ML estimates for materials that may not exist (not calculations):

* Mn in Im-3m, dilute Se solute: ML-DFT-r2SCAN heat of solution with respect to the pure elemental solute 0.11 eV